Estimated by a model fitted to DFT

## HfO2 (space group Pca21), Sr on Hf's site next to W on Hf's site
ML-estimated HSE06 hybrid DFT results
pair binding energy (Fermi level at the host's own trapped hole's level, isolated defects minus complex): -0.24 eV

## hexagonal La2O3 (space group P-3m1), C on La's site next to interstitial Co
estimated HSE06 hybrid DFT results
remark: shallow levels aren't counted
(−3/−4) transition level below the conduction band: 1.06 eV

## 4H-SiC (space group P63mc), Mg on Si's site next to Si on C's site
ML-predicted HSE06 hybrid DFT results
pair binding energy ((Mg_Si–Si_C)[+5] from Mg_Si[+1] + Si_C[+1] + 3 h⁺, isolated defects minus complex): 3.01 eV

## gallium(III) phosphide, niobium substitutional on gallium complexed with a copper interstitial (Nb_Ga–Cu_i)
estimated HSE06 hybrid DFT results
pair binding energy ((Nb_Ga–Cu_i)[−1] from Nb_Ga[0] + Cu_i[−1], isolated defects minus complex): 0.65 eV

## diamond-cubic Ge (space group Fd-3m), Zn on Ge's site next to Zn on Ge's site
surrogate HSE06 hybrid DFT results
pair binding energy ((Zn_Ge–Zn_Ge)[−2] from Zn_Ge[−2] + Zn_Ge[−2] + 2 h⁺, isolated defects minus complex): -0.26 eV

## aluminum nitride, magnesium substitutional on aluminum complexed with a tellurium substitutional on nitrogen (Mg_Al–Te_N)
estimated HSE06 hybrid DFT results
pair binding energy (n-type limit, EF = Ec, isolated defects minus complex): 0.55 eV

## magnesia, gallium substitutional on magnesium complexed with a cobalt interstitial (Ga_Mg–Co_i)
ML-HSE06 hybrid DFT results
pair binding energy ((Ga_Mg–Co_i)[+4] from Ga_Mg[+1] + Co_i[+3], isolated defects minus complex): -1.12 eV

## monoclinic ZrO2 (space group P21/c), vacancy of Zr next to interstitial vanadium (V, which isn't a vacancy)
estimated HSE06 hybrid DFT results
pair binding energy (n-type limit, EF = Ec, isolated defects minus complex): 1.19 eV

## zinc(II) oxide, germanium substitutional on zinc complexed with a tin substitutional on zinc (Ge_Zn–Sn_Zn)
ML-HSE06 hybrid DFT results
remark: shallow levels aren't counted
(+4/+2) transition level above the valence band: 1.4 eV

## anatase titania, vanadium interstitial migration, charge state +3
ML-predicted r2SCAN meta-GGA results
migration barrier: 1.15 eV

## cadmium telluride, migration of the Mn_Cd–V_Cd pair, charge state +1
ML-r2SCAN meta-GGA results
migration barrier: 1.66 eV

## beta-silicon nitride (space group P63/m, #176), aluminum substitutional on silicon complexed with an arsenic substitutional on silicon (Al_Si–As_Si)
surrogate HSE06 hybrid DFT results
pair binding energy (EF = Ev + Eg/2, isolated defects minus complex): 0.68 eV

## HfZrO4 (space group Pc), As on Hf's site next to Ba on Hf's site, an ordered alloy
estimated HSE06 hybrid DFT results
pair binding energy ((As_Hf–Ba_Hf)[−1] from As_Hf[+1] + Ba_Hf[−2], isolated defects minus complex): 1.05 eV

## quartz-type germania, carbon interstitial complexed with a copper interstitial (C_i–Cu_i)
ML-estimated HSE06 hybrid DFT results
remark: shallow levels aren't counted
(+3/+1) transition level below the conduction band: 3.22 eV

## monoclinic gallium(III) oxide, selenium substitutional on oxygen complexed with a chromium interstitial (Se_O–Cr_i)
estimated HSE06 hybrid DFT results
remark: shallow levels aren't counted
(+2/+1) double donor level above the valence band: 2.78 eV

## gallium(III) nitride, oxygen substitutional on nitrogen complexed with an yttrium substitutional on gallium (O_N–Y_Ga)
ML-estimated HSE06 hybrid DFT results
pair binding energy (EF = Ev + Eg/2, isolated defects minus complex): 0.45 eV